Machine-learning estimates, not calculations

| Compound | Symmetry | Case | Theory | Remark | Result |
|---|---|---|---|---|---|
| InGaZnO4 | P2/m | Be on the Ga sublattice paired with Ti occupying one In site at nearest-neighbour distance, an ordered alloy | ML-estimated HSE06 | - | pair binding energy for a Fermi level at mid-gap 0.35 eV |
| α-quartz SiO2 | - | Cd on Si's site next to Sc on Si's site | estimated HSE06 | - | binding energy (attraction positive) for Cd_Si(+1) + Sc_Si(0) → Cd_Si–Sc_Si(+1) 1.37 eV |
| diamond | - | single F interstitial with O at a site normally held by C as its nearest neighbour | ML-predicted HSE06 | - | association energy for O_C(+2) + F_i(-1) → O_C–F_i(+1) 5.27 eV |
| wurtzite AlN | - | In at a site normally held by Al next to Ti occupying one Al site | ML-predicted HSE06 | - | fixed-charge binding energy for In_Al(0) + Ti_Al(-1) → In_Al–Ti_Al(-1) 0.08 eV |
| anatase TiO2 | I41/amd | interstitial Cl atom directly beside Cl at an interstitial site | ML-predicted HSE06 | shallow levels aren't counted | energy of the 0/-1 transition below the conduction band bottom 0.4 eV |
| monoclinic HfO2 | - | nearest-neighbor pair of P on the O site and Mo on the Hf site | ML-HSE06 | shallow levels aren't counted | depth of the -1/-2 level below the CBM 0.89 eV |
| rutile SnO2 | - | Lu_Sn-V_Sn complex | estimated HSE06 | - | binding energy of the complex formed via Lu_Sn(-1) + v_Sn(0) → Lu_Sn–v_Sn(-1) 1.21 eV |
| bixbyite Sc2O3 | - | Al on Sc's site next to interstitial Mn | ML-HSE06 | - | Fermi-level-dependent binding energy at the conduction band's bottom 0.49 eV |
| Si | Fd-3m | Se hopping via vacancies, diamond-cubic, on Si's site, paired with a vacancy of Si, charge -1 | surrogate r2SCAN | - | hopping barrier for long-range diffusion 1.72 eV |
| wurtzite BeO | - | complex of a lithium atom occupying a beryllium site and a Sc_Be substitution | ML-predicted HSE06 | - | binding energy, neutral complex from neutral partners 7.9 eV |
| β-Ga2O3 | C2/m | arsenic substituting for gallium paired with a molybdenum atom occupying a gallium site | ML-estimated HSE06 | - | binding energy in the neutral charge state 0.1 eV |
| bixbyite In2O3 | - | lanthanum atom occupying an indium site next to an extra, interstitial oxygen atom | ML-HSE06 | shallow levels aren't counted | ε(+1/0) referenced to the valence band edge 1.01 eV |